Estimates for ideal, clean interfaces

P41212 SiO2(101) on I-42d CuBS2(103) by surrogate r²SCAN+rVV10 → work of separation 1.93 J/m²
B2 VTc(110) grown on monoclinic barium bismuthate (10-1) by surrogate r²SCAN+rVV10 (remark: this method failed a lab check: work of separation) → work of separation 3.72 J/m²
P42/mnm ZnF2(100) on R3m BaTiO3(11-20) by surrogate r²SCAN+rVV10 → work of separation 1.84 J/m²
cubic germanium(110) grown on fluorite calcium fluoride (110) by surrogate r²SCAN+rVV10 → work of separation 0.57 J/m²
cubic ScPt(111) grown on hexagonal Nb4AlC3(0001) by surrogate r²SCAN+rVV10 → work of separation 3.54 J/m²
monoclinic Hf2Te(001) grown on hexagonal Pd2Ge(11-21) by surrogate r²SCAN+rVV10 → work of separation 1.84 J/m²
cubic thorium mononitride (100) grown on tetragonal CoPt(001) by surrogate r²SCAN+rVV10 → work of separation 3.29 J/m²
scheelite-structured lead tungstate (001) covered by nickel(111) by surrogate r²SCAN+rVV10 (remark: this method failed a lab check: a work of adhesion's change between two substrates) → work of separation 0.96 J/m²
hexagonal zirconium(0001) grown on body-centered tetragonal indium(101) by surrogate r²SCAN+rVV10 → work of separation 2.77 J/m²
P3112 V6C5(0001) on F-43m ZnTe(100) by surrogate r²SCAN+rVV10 (remark: this method failed a lab check: work of separation) → work of separation 1.19 J/m²
hexagonal nickel antimonide (0001) grown on hexagonal cobalt(0001) by surrogate r²SCAN+rVV10 → work of separation 3.43 J/m²
monoclinic hafnium triselenide (001) grown on cubic sodium chloride (100) by surrogate r²SCAN+rVV10 → work of separation 0.22 J/m²